Surrogate-model predictions

| formula | symmetry | system | functional | remark | result |
|---|---|---|---|---|---|
| monoclinic HfO2 | P21/c | Cu-on-Hf substitution directly beside interstitial N | estimated HSE06 | - | binding energy (positive if they attract) (Cu_Hf(-3) + N_i(-3) → Cu_Hf–N_i(-6)) -1.06 eV |
| 4H-SiC | - | Sr replacing a C atom beside Ga replacing a Si atom | ML-predicted HSE06 | shallow levels aren't counted | +3/+1 charge-state transition energy above the VBM 0.72 eV |